At the ML-r2SCAN level, CdGaAlSiAs₄ (#2) (remark: without LO-TO splitting) shows a highest zone-center phonon of 407 cm-1.
According to ML-r2SCANh, Ag₂CdSiTeS₃ (#8) (remark: without LO-TO splitting) has a highest zone-center phonon of 497 cm-1.
According to ML-r2SCAN+U, BaFeTi₂O₆ (#105) (remark: without LO-TO splitting) has a highest zone-center phonon of 777 cm-1.
At the ML-r2SCAN+rVV10 level, C₁₂H₃₆Cl₂NbP₄ (#121) (remark: without LO-TO splitting) shows a highest zone-center phonon of 3120 cm-1.
According to ML-r2SCAN+U, BaCo₂GeO₆ (#57) (remark: without LO-TO splitting) has a highest zone-center phonon of 795 cm-1.
According to ML-r2SCAN, YGaCu₂Mo₄O₁₆ (#15) (remark: without LO-TO splitting) has a highest zone-center phonon of 900 cm-1.
At the ML-r2SCAN level, Sr₇CaOs₂O₁₂ (#155) (remark: without LO-TO splitting) shows a highest zone-center phonon of 624 cm-1.
According to ML-r2SCAN+rVV10, PdCeCuSe₃ (#62) (remark: without LO-TO splitting) has a highest zone-center phonon of 238 cm-1.
At the ML-r2SCAN level, Ca2AsO4Cl (Pbcm) (remark: without LO-TO splitting) shows a highest zone-center phonon of 887 cm-1.
At the ML-r2SCAN+rVV10 level, BeGe₂P₂ (#1) (remark: without LO-TO splitting) shows a highest zone-center phonon of 574 cm-1.
At the ML-r2SCAN level, Ag₃PdF₇ (#8) (remark: without LO-TO splitting) shows a highest zone-center phonon of 542 cm-1.
According to ML-r2SCAN, La4Si2SO6F6 (P-62c) (remark: without LO-TO splitting) has a highest zone-center phonon of 950 cm-1.
According to ML-r2SCAN+U, NiRh₂SnO₆ (#146) (remark: without LO-TO splitting) has a highest zone-center phonon of 645 cm-1.
At the ML-r2SCAN level, Sr₄TiTa₃O₁₂ (#65) (remark: without LO-TO splitting) shows a highest zone-center phonon of 785 cm-1.
According to ML-r2SCAN, Pr₃WO₆(BO₃) (#173) (remark: without LO-TO splitting) has a highest zone-center phonon of 1328 cm-1.
At the ML-r2SCANh level, Be₄Hg₂S₇ (#36) (remark: without LO-TO splitting) shows a highest zone-center phonon of 629 cm-1.